Properties predicted by machine learning for known or invented materials

Calculations on an isolated Cu solute atom in hexagonal zirconium in P63/mmc, no. 194 with ML-DFT-r2SCAN yield an E_sol relative to the pure solute element of 0.58 eV.